CuMgLuH7 in P3m1, trigonal by ML-r²SCAN+rVV10 -> energy advantage of parallel spin alignment over the best alternative arrangement -4 meV per magnetic atom
CaEr2Te4 in P2/m by ML-r²SCAN+rVV10 -> frequency of the uppermost LO branch as q → 0 206 cm^-1
cobaltous perchlorate in R-3, rhombohedral by ML-r²SCAN+rVV10 shifted to the HSE06 gap -> ideal solar cell efficiency η (thickness L = 0.5 μm, direct absorption) 0 %
MgZrAg6 in Pmm2 by ML-r2SCAN -> longitudinal sound velocity 4.1 km/s
MoTi2Ta3 in Cmmm, orthorhombic by ML-r2SCAN -> mass density 12 g cm⁻³
C13H7N3Se in P2_1, monoclinic by ML-r2SCAN -> polaron effective mass m_p* (holes) 4 m0
AlTaAuZr in Pmmm, orthorhombic by ML-r2SCAN -> ρλ product along the least favorable axis 17 ×10⁻¹⁶ Ω m²
TaBa2O3F4 in Cc, monoclinic by ML-r2SCAN -> Young's modulus 81 GPa
Hf0.55K0.36Si0.09O1.46 glass by ML-r²SCAN with HSE06's shift (remark: a learned potential made the glass; this method failed a lab check) -> refractive index at 633 nm 1.82
MnScCrO4 in Imma by ML-r²SCAN+rVV10 -> highest magnetic moment on any atom 4 μ_B
CH3AgN2O in Pbca by ML-r²SCAN+rVV10 -> density-of-states mass m_d* for holes 2.8 m0
TcBr6 in Pnma, orthorhombic by ML-r²SCAN+rVV10 shifted to the HSE06 gap -> birefringence in the long-wavelength limit 0.25
NiV2Al3HfO12 in Cmc2_1, orthorhombic by ML-r²SCAN+U shifted to the HSE06 gap -> refractive index at 589 nm 2.1
CrO3 in Cmc21, at 300 K by ML-r2SCAN -> heat-capacity-weighted anharmonic phonon linewidth as a percentage of frequency 5.3
Cu2Ge in P-62m, hexagonal by ML-r2SCAN -> spin polarisation P(E_F) -3 %
MgSi(BO3)2 in R-3, at 300 K by ML-r2SCAN -> phonon frequency below which 90% of the heat is carried 358 cm^-1
CsCuCrTeS2 in P21/m by ML-r²SCAN+rVV10 -> estimated band-gap energy (incl. SOC) 0.0 eV
Ag2O3 in Fdd2, at 300 K by ML-r2SCAN -> phonon frequency below which 90% of the heat is carried 142 cm^-1
NiHo3AsSe5S in P-1, triclinic by ML-r²SCAN+rVV10 (remark: 4f moments left out) -> magnetization M 0.00 μB/atom
CaLa2O4 in Fd-3m by ML-r2SCAN -> elastic constant C44 43 GPa
Tl4(TeO3)3 in R3 by ML-HSE06 -> average volume per atom 21 Å³ per atom
Li2Y3Ho3Ge14Rh2 in Cmmm, orthorhombic by ML-r2SCAN -> interband contribution to ε_2 at 5 eV 9
PdRh5Mg6 in Cmmm, orthorhombic by ML-r2SCAN -> interband contribution to ε_2 at 0.75 eV 24
MoTlGaO6 in P4_2nm, tetragonal, evaluated at temperature T = 300 K by ML-r²SCAN+U -> heat-capacity-weighted anharmonic phonon linewidth as a percentage of frequency 3.5
ordered Cs0.5Na2.5Lu5O9 in C2/m, monoclinic by ML-HSE06 -> estimated direct gap E_g^dir 5.0 eV
Y4AuAg2Al in R-3m by ML-r2SCAN -> longitudinal sound velocity 4.0 km/s
VCa2O4Cl in Pbcm, orthorhombic, evaluated at temperature T = 300 K by ML-r2SCAN -> LTC along the c-axis 1.9 W/m-K
CdBr2Cl2 in C2/m, monoclinic by ML-r²SCAN+rVV10 -> phonon free energy at 200 K -12 meV per atom
Sc2PdBaO6 in C2/m, monoclinic by ML-r2SCAN -> electron effective mass along the c axis 5 m0
Au2HfLa in P4/n, tetragonal by ML-r2SCAN -> imaginary part of the dielectric constant at a wavelength of 633 nm 18
TiNaSi2O6 pyroxene in C2/c, monoclinic by ML-r2SCAN -> cohesive energy per atom 6.2 eV/atom
ordered HfSe1.5S0.5 in Pmn2_1, orthorhombic by ML-r²SCAN+rVV10 -> estimated V(dE_g/dV) 2.4 eV